Estimated by a model fitted to DFT

Calculations on Fd-3m YIr2(110) on C2/m AlNbO4(110) with ML-r2SCAN+rVV10 (remark: this method failed a lab check: work of separation) yield a work of separation W_sep of 1.81 J/m².